Machine-learning estimates, not calculations

LiF (100) on Bi₂O₂Se (103); ML-predicted r2SCAN+rVV10; W_sep: 0.36 J/m^2
Tl (101̄1) on Mg (0001); ML-predicted r2SCAN+rVV10; W_sep: 1.05 J/m^2
Fm-3m Pd(111) on P63/mmc MnSb(10-10); ML-predicted r2SCAN+rVV10; W_sep: 2.85 J/m^2
Cu (111) on Ir (110); ML-predicted r2SCAN+rVV10; W_sep: 4.32 J/m^2
PtSn₂ (111) on Be (0001); ML-predicted r2SCAN+rVV10; W_sep: 1.3 J/m^2
P63/mcm Sc5Ge3(10-10) on Fm-3m Cu(110); ML-predicted r2SCAN+rVV10; W_sep: 2.94 J/m^2
Sc₂O₃ (100) on RuIn₃ (001); ML-predicted r2SCAN+rVV10; W_sep: 1.59 J/m^2
TiRu (100) on Ni₃P (100); ML-predicted r2SCAN+rVV10; W_sep: 5.15 J/m^2
I4/mmm In(001) on P63/mmc Ti(10-10); ML-predicted r2SCAN+rVV10; W_sep: 2.95 J/m^2
TbHg (110) on Y₃Ge₅ (001); ML-predicted r2SCAN+rVV10; W_sep: 1.91 J/m^2
RuAl (111) on Nb₂AlC (0001); ML-predicted r2SCAN+rVV10; W_sep: 5.25 J/m^2
Fm-3m LuS(100) on I4/mmm Ba2ZrO4(001); ML-predicted r2SCAN+rVV10 (remark: this method failed a lab check: work of separation); W_sep: 0.64 J/m^2
V₆C₅ (0001) on BaSnF₆ (112̄0); ML-predicted r2SCAN+rVV10 (remark: this method failed a lab check: work of separation); W_sep: 1.2 J/m^2
R-3m TlErS2(0001) on Fm-3m Rb2PtCl6(111); ML-predicted r2SCAN+rVV10; W_sep: 0.19 J/m^2
IrSi (010) on Sr (0001); ML-predicted r2SCAN+rVV10; W_sep: 2.54 J/m^2
Fm-3m DyH2(111) on Fm-3m Rb2S(110); ML-predicted r2SCAN+rVV10 (remark: this method failed a lab check: work of separation); W_sep: 0.5 J/m^2
Li₃NbO₄ (100) on BiOF (001); ML-predicted r2SCAN+rVV10; W_sep: 0.58 J/m^2
LiCoO₂ (0001) on Ca₄Sb₂O (001); ML-predicted r2SCAN+rVV10; W_sep: 1.1 J/m^2
NdCd (100) on Co₂MnSi (110); ML-predicted r2SCAN+rVV10; W_sep: 3.15 J/m^2
Zr (0001) on Ti₄O₅ (001); ML-predicted r2SCAN+rVV10; W_sep: 3.07 J/m^2
CrSBr (001) on tetragonal HfO₂ (101); ML-predicted r2SCAN+rVV10; W_sep: 0.24 J/m^2
fcc Co (100) on BaTiF₆ (112̄0); ML-predicted r2SCAN+rVV10 (remark: this method failed a lab check: work of separation); W_sep: 0.35 J/m^2
RbF (100) on SrN₂O₆ (100); ML-predicted r2SCAN+rVV10; W_sep: 0.26 J/m^2
Sc₃InN (110) on ErMg (110); ML-predicted r2SCAN+rVV10; W_sep: 2.09 J/m^2